Estimates for ideal, clean interfaces

Pbcn FeAl3Si2(001) on Fddd TiSi2(010)
functional: estimated r2SCAN+rVV10
work of separation W_sep: 3 J/m²

film of hexagonal ZrB2(10-11) on tetragonal CoGa3(001)
functional: estimated r2SCAN+rVV10
work of separation W_sep: 3.2 J/m²

film of cubic FeSi(110) on t-ZrO2(100)
functional: estimated r2SCAN+rVV10
work of separation W_sep: 1.6 J/m²

film of cubic LuPd(110) on cubic Cu3Au(111)
functional: estimated r2SCAN+rVV10
work of separation W_sep: 2.9 J/m²

film of CuAu-type NbIr(110) on cubic CaF2(110)
functional: estimated r2SCAN+rVV10
remark: this method failed a lab check: work of separation
work of separation W_sep: 1.3 J/m²

film of tetragonal BaNb4O6(001) on tetragonal Ti5Si4(001)
functional: estimated r2SCAN+rVV10
work of separation W_sep: 2.1 J/m²

film of hexagonal NbAu2(10-11) on rhombohedral Sb2Te2Se(0001)
functional: estimated r2SCAN+rVV10
remark: this method failed a lab check: work of separation
work of separation W_sep: 1.1 J/m²

film of tetragonal Zr3Ge(100) on cubic CoSi2(110)
functional: estimated r2SCAN+rVV10
work of separation W_sep: 4.2 J/m²

P63/mmc Ta4AlC3(0001) on R-3m Ba3Nb2O8(01-12)
functional: estimated r2SCAN+rVV10
remark: this method failed a lab check: work of separation
work of separation W_sep: 1.2 J/m²

film of tetragonal Sr2Nb5O9(001) on palmierite-type Ba3V2O8(0001)
functional: estimated r2SCAN+rVV10
remark: this method failed a lab check: work of separation
work of separation W_sep: 0.9 J/m²

film of orthorhombic PtGe(011) on wurtzite-derived Mg2PN3(100)
functional: estimated r2SCAN+rVV10
remark: this method failed a lab check: work of separation
work of separation W_sep: 1.3 J/m²

film of tetragonal Ti5Si4(101) on 3R-CuCrO2(1-102)
functional: estimated r2SCAN+rVV10
remark: this method failed a lab check: work of separation
work of separation W_sep: 2.1 J/m²

film of tetragonal Nb5Se4(100) on orthorhombic Nb2B3(010)
functional: estimated r2SCAN+rVV10
work of separation W_sep: 1.9 J/m²

film of AlB2-type YbSi2(10-11) on 4H-CdBr2(0001)
functional: estimated r2SCAN+rVV10
remark: this method failed a lab check: work of separation
work of separation W_sep: 0.3 J/m²

film of hexagonal Ho(10-11) on zircon TbVO4(100)
functional: estimated r2SCAN+rVV10
remark: this method failed a lab check: work of separation
work of separation W_sep: 2.6 J/m²

film of cubic Co2MnGa(110) on antiperovskite Ti3AlC(111)
functional: estimated r2SCAN+rVV10
work of separation W_sep: 4.3 J/m²

film of body-centered cubic Mo(100) on trigonal Sb2Te(0001)
functional: estimated r2SCAN+rVV10
work of separation W_sep: 2.7 J/m²

film of hexagonal Ti2InN(0001) on monoclinic NbSb2(10-1)
functional: estimated r2SCAN+rVV10
work of separation W_sep: 2.8 J/m²

film of L12 TmIn3(110) on tetragonal CuGaSe2(110)
functional: estimated r2SCAN+rVV10
remark: this method failed a lab check: work of separation
work of separation W_sep: 1.3 J/m²

film of hexagonal Nb2AlC(0001) on tetragonal BaCu2O2(100)
functional: estimated r2SCAN+rVV10
remark: this method failed a lab check: work of separation
work of separation W_sep: 2.1 J/m²

film of cubic LuS(100) on hexagonal Nd(0001)
functional: estimated r2SCAN+rVV10
work of separation W_sep: 1.4 J/m²

film of cubic ZrC(100) on B2 SmRh(100)
functional: estimated r2SCAN+rVV10
work of separation W_sep: 4 J/m²

I4/mcm TiSb2(112) on P63/mmc Ta4AlC3(0001)
functional: estimated r2SCAN+rVV10
work of separation W_sep: 3.4 J/m²

P63/mmc Ta4AlC3(0001) on Pm-3m K3AuO(100)
functional: estimated r2SCAN+rVV10
remark: this method failed a lab check: work of separation
work of separation W_sep: 1.3 J/m²

film of rhombohedral LiPb(11-20) on cubic TaC(100)
functional: estimated r2SCAN+rVV10
work of separation W_sep: 1.2 J/m²

film of rhombohedral Ni3Se2(10-11) on half-Heusler NbFeSb(100)
functional: estimated r2SCAN+rVV10
remark: this method failed a lab check: work of separation
work of separation W_sep: 2.1 J/m²

film of cubic ScPt3(110) on tetragonal Fe2B(101)
functional: estimated r2SCAN+rVV10
work of separation W_sep: 4.1 J/m²

film of face-centered cubic Ac(110) on tetragonal YSi2(103)
functional: estimated r2SCAN+rVV10
work of separation W_sep: 1.8 J/m²

film of body-centered cubic K(111) on pyrochlore Bi2Ru2O7(111)
functional: estimated r2SCAN+rVV10
work of separation W_sep: 1.8 J/m²

film of hexagonal NbSe2(0001) on orthorhombic CaTi2O4(010)
functional: estimated r2SCAN+rVV10
work of separation W_sep: 1.3 J/m²

film of cubic ZnTe(100) on orthorhombic KAuO2(010)
functional: estimated r2SCAN+rVV10
work of separation W_sep: 0.6 J/m²

P4/nmm Ta2Se(001) on Pbcn V2C(110)
functional: estimated r2SCAN+rVV10
work of separation W_sep: 2.2 J/m²